SrRuIrIn (#47)
functional: ML-DFT (r2SCAN)
plasma frequency: 4.37 eV

BP(001) with a NbS overlayer
functional: ML-r2SCAN with HSE06 band edges
remark: this method failed a lab check
electron barrier: 0.99 eV

amorphous Zr0.9Ta0.1O2.05/ML MoS2
functional: ML-r2SCAN with hybrid band edges
remark: a learned potential made the glass; this method failed a lab check
electron barrier: 1.75 eV

AgCSO3F3 (2L)
functional: ML-r2SCAN+rVV10
remark: this method failed a lab check
work of separation: 0.147 J/m²

MgS1−xSex (x = 0.5625)/AlAs1−xSbx (x = 0.625) heterojunction on a (001) Hg0.375Mg0.625S substrate
functional: ML-HSE06 + SOC
remark: this method failed a lab check
electron barrier from the first layer into the second: -0.09 eV

a-Ti0.6Si0.4O2
functional: ML-r2SCAN+rVV10
remark: a learned potential made the glass
density: 3.08 g/cm³

Pd2Cu2H (#64)
functional: ML-DFT (r2SCAN)
bulk modulus: 169 GPa

Ni(001) on HfSi(111) (FeB structure)
functional: ML-r2SCAN+rVV10
remark: this method failed a lab check
work of separation: 4.32 J/m²

Pm-3m PrHg(110) on Pm-3m Cu3Au(100)
functional: ML-r2SCAN+rVV10
remark: this method failed a lab check
work of separation: 2.64 J/m²

BaAu3Si2 (#62), (101) surface
functional: ML-DFT (r2SCAN)
work function: 3.13 eV

Mg3WO6 (#148), neutral Mg-site vacancy (VMg), Mg-rich conditions
functional: ML-DFT (r2SCAN)
formation energy: 8.77 eV

ZnTe(110) with a RuB2 overlayer
functional: ML-r2SCAN with HSE06 band edges
remark: this method failed a lab check
electron barrier: 0.96 eV

Sr2BiNbO6 (P21/c), neutral Bi vacancy, Bi-rich
functional: ML-DFT (r2SCAN)
formation energy: 3.97 eV

ordered ZnSe0.875S0.125 (#216), N incorporated on the Se sublattice (NSe)
functional: an ML model of the study of a defect (r2SCAN, against HSE06's band edges, with one trapped carrier's self-interaction removed)
remark: further charges may be stable
defect's formation energy in mid-gap, under the growth that favours it: 1.58 eV

tetragonal Cu2CdSiTe4(110) deposited on orthorhombic Sn2S3(001)
functional: ML-r2SCAN+rVV10
remark: this method failed a lab check
work of separation: 0.29 J/m²

K2Cd3Te4 (#72)
functional: ML-r2SCAN+rVV10
hole mass: 0.84 m_e

TlPdTeO6 (#162)
functional: ML-DFT (r2SCAN)
formation energy: -0.77 eV per atom

CaZr(AsO4)2 (C2/m)
functional: ML-DFT (r2SCAN)
electronic permittivity by r2SCAN: 3.24

Nb(110)/ML arsenene
functional: ML-r2SCAN+rVV10
unrelaxed work of separation: 2.81 J/m²

a-P0.72B0.28O0.27N1.3
functional: ML-r2SCAN with HSE06's shift
remark: a learned potential made the glass; this method failed a lab check
estimated Tauc gap: 4.77 eV

amorphous Al48Sn43Ti9 oxide
functional: ML-r2SCAN+rVV10
remark: a learned potential made the glass
density: 5.01 g/cm³

GaP(110) with a NiAl overlayer
functional: ML-r2SCAN with HSE06 band edges
remark: this method failed a lab check
electron barrier: 1.18 eV

amorphous Ta61Sb35La4 oxide
functional: ML-hybrid DFT (HSE06)
remark: a learned potential made the glass
estimated gap with tail states: 4.42 eV

a-Ti0.4Hf0.31Si0.29O2
functional: ML-r2SCAN+rVV10
remark: a learned potential made the glass
Young's modulus: 104 GPa